These calculated values have been blurred a little, so none is exact.

For a N_O-Va_O pair in rutile O2Sn (P42/mnm, tetragonal), approximate r²SCAN gives the lowest energy found relative to the nearest pair (charge +1, 4.13 Å apart) as about 0.61 eV.
Within approximate r²SCAN, the lowest energy found relative to the nearest pair (charge -2, 4.24 Å apart) for a C_O-Zr_Hf pair in monoclinic HfO2 (P21/c, monoclinic) comes to about 0.24 eV.
For Re on Mo's site next to Se on S's site in 2H-MoS2 (P63/mmc), the lowest energy found relative to the nearest pair (charge +1, 5.08 Å apart) at the approximate r²SCAN level of theory is 0.0 eV.
Result for an Al_In-Si_In pair in cubic In2O3, approximate r²SCAN level, lowest energy found relative to the nearest pair (charge +1, 5.08 Å apart): 0.27 eV.
Evaluating the lowest energy found relative to the nearest pair (charge 0, 5.31 Å apart) for a Ca_Y-Ge_Y pair in cubic O3Y2 with approximate r²SCAN gives 0.05 eV.
The lowest energy found relative to the nearest pair (charge -4, 4.54 Å apart) that approximate r²SCAN assigns to Zr on Hf's site next to a vacancy of Hf in monoclinic HfO2 (P21/c) (remark: Zr_Hf–v_Hf(-4) may not be converged) is about 0.2 eV.
Checked the approximate r²SCAN lowest energy found relative to the nearest pair (charge -3, 4.5 Å apart) for a Li_Ga-Zn_Ga pair in wurtzite GaN and got -0.38 eV.
Approximate r²SCAN lowest energy found relative to the nearest pair (charge +1, 2.95 Å apart) for a P_C-Si_C pair in diamond (C): -1.7 eV.
The approximate r²SCAN value of the lowest energy found relative to the nearest pair (charge +2, 4.36 Å apart) for a N_C-P_C pair in 4H-CSi is about -0.2 eV.
For P on Ge's site next to Sb on Ge's site in diamond-cubic Ge (Fd-3m), the approximate r²SCAN lowest energy found relative to the nearest pair (charge +2, 4.71 Å apart) is -0.12 eV.
The approximate r²SCAN data give the lowest energy found relative to the nearest pair (charge +2, 4.84 Å apart) for a S_As-Si_Ga pair in CuAu-I ordered As2GaIn (an ordered alloy) as about -0.69 eV.
In the case of a Ca_Hf-Va_O pair in m-HfO2, the lowest energy found relative to the nearest pair (charge 0, 4.52 Å apart) from approximate r²SCAN is 0.90 eV.
Checked the approximate r²SCAN lowest energy found relative to the nearest pair (charge -3, 4.5 Å apart) for a Li_Ga-Mg_Ga pair in wurtzite GaN (P63mc, hexagonal) and got about -0.6 eV.
Evaluating the lowest energy found relative to the nearest pair (charge -1, 4.3 Å apart) for a Va_In-Va_O pair in bixbyite In2O3 (Ia-3, cubic) with approximate r²SCAN gives about 1.5 eV.
Modelling a F_O-Si_Sc pair in bixbyite O3Sc2 with approximate r²SCAN, one finds that the lowest energy found relative to the nearest pair (charge +2, 4.16 Å apart) is about 0.54 eV.
For Al on C's site next to S on C's site in C (Fd-3m), approximate r²SCAN gives the lowest energy found relative to the nearest pair (charge +1, 2.95 Å apart) as 0.80 eV.
